Approximate values from a learned model for possibly hypothetical materials (not first-principles results).

When Zn8PdSi2O14 [P-31c] is calculated with ML-DFT-r2SCAN (remark: without LO-TO splitting), the ω_max(Γ) is 918 cm⁻¹.
When amorphous Cu66Si34 oxide is calculated with ML-DFT-r2SCAN (remark: a learned potential made the glass), the static relative permittivity is 8.6.
We ran ML-DFT-r2SCAN on lanthanum scandium iridium oxide (LaScIrO6) [P-31c, No. 163] and found that its me* is 3.2 m₀.
When a neutral Sr vacancy in SrZrO3 [Pnma] (Sr-rich) is calculated with ML-DFT-r2SCAN, the formation energy E_f is 9.91 eV.